ML-DFT-r2SCAN predicts that the Zr5In3C (11-22) surface (P6_3/mcm, #193) has a work function of 3.81 eV.
ML-DFT-r2SCAN gives the ScZr3N4 (0001) surface (R-3m, #166) a work function of 3.68 eV.